formula; space group; case; theory; E_f (close antisite pair) [eV]
Al1 Cu1 Pa4 Te8; F-43m, #216; (Al_Cu + Cu_Al) defect complex, charge: 0; ML-r²SCAN+rVV10; 0.57
Ag5 In1 P1; P4/mmm, #123; (In_Ag + Ag_In) defect complex, charge: 0; ML-r²SCAN; 0.34
Ir2 La2 Zn3; C2/m, #12; (La_Ir + Ir_La) defect complex, charge: 0; ML-r²SCAN; 3.06
P1 Pd8 Si2; C2/m, #12; (Pd_P + P_Pd) defect complex, charge: 0; ML-r²SCAN; 2.26
Y2Fe2CP2; C2/m; Y and C on each other's sites, charge: 0; ML-r²SCAN; 6.33
Hf2 K2 Se5; Cmc21, #36; (K_Se + Se_K) defect complex, charge: 0; ML-r²SCAN; 4.08
CuSnP; P-6m2; Cu and Sn on each other's sites, charge: 0; ML-r²SCAN; 1.12
Hf5 N1 Y3; P63/mcm, #193; (Y_Hf + Hf_Y) defect complex, charge: 0; ML-r²SCAN; 0.78
Al1 B1 Ga1 Y1; P4/mmm, #123; (Ga_Al + Al_Ga) defect complex, charge: 0; ML-r²SCAN; 0.27
BaCo2Ni2; I4/mmm; Ni and Co on each other's sites, charge: 0; ML-r²SCAN; 0.17
AgH13C11O4; Cm; C and H on each other's sites, charge: 0; ML-r²SCAN; 0.91
As2 K1 Tc3; C2/m, #12; (K_As + As_K) defect complex, charge: 0; ML-r²SCAN; 3.40
Ca1 F10 Sb2 Sr1; Pbcm, #57; (Sr_Sb + Sb_Sr) defect complex, charge: 0; ML-r²SCAN; 1.14
Co2 Rh1; Fd-3m, #227; (Co_Rh + Rh_Co) defect complex, charge: 0; ML-r²SCAN; 0.19
Cr2 S2 Sb1; P21/m, #11; (Cr_Sb + Sb_Cr) defect complex, charge: 0; ML-r²SCAN; 3.99
Y3CsC; Pm-3m; Cs and Y on each other's sites, charge: 0; ML-r²SCAN; 2.46